Approximate values from a learned model for known or invented materials

Ba2MnCo2Pt [P-3m1, No. 164] by ML-DFT (r2SCAN) → plasma frequency 2.36 eV
amorphous W68P11N21 (at.%) by ML-DFT (r2SCAN) (remark: a learned potential made the glass) → formation energy 0.09 eV/atom
arsenopyrite-type IrN2, sulfur-on-nitrogen substitution (SN) by ML-r2SCAN with HSE06 band edges (remark: further charges may be stable) → transition level above valence band (+1/0) 1.37 eV
La2ZnGa(100) surface [Fm-3m, No. 225] by ML-DFT (r2SCAN) → surface energy 1.07 J/m2
AgMgF5 [P-1, No. 2] by ML-DFT (r2SCAN) → mean electron mass 5.1 m_e
Cu6Hg3V4S12 [R3, No. 146] by ML-hybrid DFT (HSE06) → predicted band gap 1.35 eV
Ga(010) on a MoN(0001) substrate by ML-r2SCAN+rVV10 (remark: this method failed a lab check) → work of separation 2.39 J/m²
amorphous HfO2–Lu2O3–La2O3 (88.3 mol% HfO2, 7.3 mol% Lu2O3, 4.5 mol% La2O3) by ML-DFT (r2SCAN) (remark: a learned potential made the glass) → static dielectric constant 19.0